Estimates, from a fitted model

Columns: ML-estimated phonon thermal conductivity [W/(m K)]; ML-estimated coefficient of linear thermal expansion [×10⁻⁶ K⁻¹]; ML-estimated atomic volume [Å³ per atom]; ML-estimated bulk modulus [gigapascals]; ML-estimated hardness [GPa]
Nb₀.₈₆Co₀.₉₂Ni₀.₀₈Sb = 3.6, 9.7, 17.44, 150, 7.1
In0.14Ga0.86As = 16, 6.3, 23.3, 71, 6.0
Mg₃Sb₁.₅Bi₀.₄₉Te₀.₀₀₉₅S₀.₀₀₀₅ = 0.79, 21.3, 26.5, 41.4, 0.61
In₂SnS₅ = 1.7, 12.6, 22.3, 47.2, 2.46
La₀.₈₉Fe₄Sb₁₁.₀₅₈₄S₀.₉₆₁₆ = 1.4, 13.4, 22.1, 88, 4.45
SiSb2Se (Im-3) = 2.0, 12.3, 26.9, 32.9, 2.08
EuSe₀.₉₅S₀.₀₅ = 3.4, 13.9, 29.5, 52, 2.00
AlOI = 4.2, 17.2, 23.3, 28.7, 3.28